A fitted model's guesses.

| compound | space group | functional | Im(ε) at 633 nm |
|---|---|---|---|
| HfMoSn4 | I4/mcm | ML-r²SCAN | 22.4 |